Learned estimates of DFT results (not calculations)

Calculations on InPdNb4 [Cmmm, #65] with ML-r2SCAN yield an imaginary dielectric function ε2 (interband only) at 1.5 eV of 32.8.